Compound	Symmetry	Theory	Estimated direct band gap with SOC [eV]
SrCu2SiSb2S2	C2	ML-HSE06	1.01
Na3Sb	Fm-3m	ML-r2SCAN+rVV10	0.95
SnNiMo	F-43m	ML-r²SCAN	0.45
Ba6AsP2I3	C2/m	ML-r2SCAN+rVV10	1.40